Calculated results with some random noise added

compound; space group; system; functional; remark; result
baddeleyite-type HfO2; -; defect pair of an yttrium-on-hafnium substitution and fluorine in an interstitial position (Y(Hf)–F(i)); approximate DFT-HSE06; "Y_Hf–F_i(+1) can rearrange into a lower defect; Y_Hf–F_i(+1) is lower with its parts further apart; the host may rearrange around Y_Hf–F_i(+1); a lower state of Y_Hf–F_i(+1) may be missing; Y_Hf–F_i(0) can rearrange into a lower defect; the host may rearrange around Y_Hf–F_i(0); Y_Hf–F_i can rearrange into a lower defect"; trap level Et − Ev (+1/0) 0.2 eV
4H-SiC; -; defect pair of a vanadium-on-silicon substitution and hydrogen in an interstitial position; approximate DFT-HSE06; -; trap level Et − Ev (-1/-2) 2.63 eV
low quartz (SiO2); -; defect pair of a gallium-on-silicon substitution and a germanium-on-silicon substitution (GaSi–GeSi); approximate DFT-HSE06; -; trap level Et − Ev (0/-1) 1.59 eV
α-Al2O3; #167; defect pair of a zinc-on-aluminum substitution and hydrogen in an interstitial position (Zn(Al)–H(i)); approximate DFT-HSE06; -; trap level Et − Ev (0/-2) 6.03 eV
cubic Y2O3; #206; defect pair of a hafnium-on-yttrium substitution and a hafnium-on-yttrium substitution (HfY–HfY); approximate DFT-HSE06; -; trap level Et − Ev (+1/0) 4.98 eV
Si; -; sulfur-vacancy complex (SSi–VSi); approximate DFT-HSE06; at or just beyond a band edge in HSE06; trap level Et − Ev (+2/+1) 0.47 eV
cubic diamond (C); -; defect pair of a substitutional phosphorus dopant and a substitutional tin dopant (PC–SnC); approximate DFT-HSE06; P_C–Sn_C(-1) may not be converged; trap level Et − Ev (+1/-1) 3.66 eV
wurtzite AlN; P63mc; Ga on Al's site next to interstitial N; approximate DFT-HSE06; -; trap level Et − Ev (0/-1) 2.28 eV
β-Ga2O3; #12; defect pair of a beryllium-on-gallium substitution and a magnesium-on-gallium substitution (BeGa–MgGa); approximate DFT-HSE06; the host may rearrange around Be_Ga–Mg_Ga(+1); trap level Et − Ev (+1/0) 0.93 eV
α-CaF2; -; defect pair of a calcium monovacancy and hydrogen in an interstitial position (V(Ca)–H(i)); approximate DFT-HSE06; v_Ca–H_i(-3) may not be converged; trap level Et − Ev (-1/-3) 7.88 eV
GaAs; -; defect pair of a nitrogen-on-arsenic substitution and an arsenic monovacancy (NAs–VAs); approximate DFT-HSE06; N_As–v_As can rearrange into a lower defect; trap level Et − Ev (+3/+1) 0.33 eV
zinc-blende SiGe; F-43m; vacancy of Si next to interstitial H, an ordered alloy; approximate DFT-HSE06; -; trap level Et − Ev (-1/-2) 0.6 eV
rutile GeO2; #136; defect pair of an aluminum-on-germanium substitution and an oxygen monovacancy (AlGe–VO); approximate DFT-HSE06; -; trap level Et − Ev (+1/-1) 2.85 eV
HfZrO4; Pc; Ga on Hf's site next to Ti on Hf's site, an ordered alloy; approximate DFT-HSE06; -; trap level Et − Ev (0/-1) 1.25 eV
bixbyite In2O3; Ia-3; Mo on In's site next to N on O's site; approximate DFT-HSE06; the host may rearrange around Mo_In–N_O(+4); trap level Et − Ev (+4/+2) 0.86 eV
anatase (TiO2); -; defect pair of an aluminum-on-titanium substitution and a magnesium-on-titanium substitution (AlTi–MgTi); approximate DFT-HSE06; "the host may rearrange around Al_Ti–Mg_Ti(+1); a lower state of Al_Ti–Mg_Ti(+1) may be missing; the host may rearrange around Al_Ti–Mg_Ti(0)"; trap level Et − Ev (+1/0) 0.54 eV
monoclinic ZrO2; #14; defect pair of a hafnium-on-zirconium substitution and a zirconium monovacancy (HfZr–VZr); approximate DFT-HSE06; "the host may rearrange around Hf_Zr–v_Zr(-1); Hf_Zr–v_Zr can rearrange into a lower defect"; trap level Et − Ev (-1/-4) 1.86 eV
MgO; Fm-3m; N on O's site; approximate DFT-HSE06; -; trap level Et − Ev (0/-1) 3.14 eV
ZnTe; F-43m; Al on Zn's site next to Cl on Te's site; approximate DFT-HSE06; "the host may rearrange around Al_Zn–Cl_Te(0); Al_Zn–Cl_Te can rearrange into a lower defect"; trap level Et − Ev (+2/0) 1.06 eV
beta-Si3N4; P63/m; B on Si's site next to interstitial O; approximate DFT-HSE06; "B_Si–O_i(0) can rearrange into a lower defect; B_Si–O_i can rearrange into a lower defect"; trap level Et − Ev (0/-1) 1.17 eV
InGaZnO4; #10; defect pair of a lithium-on-zinc substitution and hydrogen in an interstitial position (Li(Zn)–H(i)), ordered alloy; approximate DFT-HSE06; -; trap level Et − Ev (+1/0) 0.43 eV
zircon-type ZrSiO4; -; defect pair of an oxygen monovacancy and hydrogen in an interstitial position (V(O)–H(i)); approximate DFT-HSE06; -; trap level Et − Ev (-2/-3) 6.38 eV
molybdenite (MoS2); #194; defect pair of a niobium-on-molybdenum substitution and a sulfur monovacancy (NbMo–VS); approximate DFT-HSE06; -; trap level Et − Ev (0/-1) -0.07 eV
2H-WSe2; -; defect pair of a rhenium-on-tungsten substitution and a selenium monovacancy (ReW–VSe); approximate DFT-HSE06; -; trap level Et − Ev (0/-1) 0.93 eV
HfSiO4; #141; defect pair of an aluminum-on-silicon substitution and an yttrium-on-hafnium substitution (AlSi–YHf); approximate DFT-HSE06; the host may rearrange around Al_Si–Y_Hf(+1); trap level Et − Ev (+1/-1) 0.32 eV
AlAs; -; defect pair of a beryllium-on-aluminum substitution and hydrogen in an interstitial position (Be(Al)–H(i)); approximate DFT-HSE06; Be_Al–H_i(-2) is lower with its parts further apart; trap level Et − Ev (0/-2) 2.58 eV
hexagonal BN; -; defect pair of a beryllium-on-boron substitution and a silicon-on-boron substitution (BeB–SiB); approximate DFT-HSE06; -; trap level Et − Ev (+1/0) -0.39 eV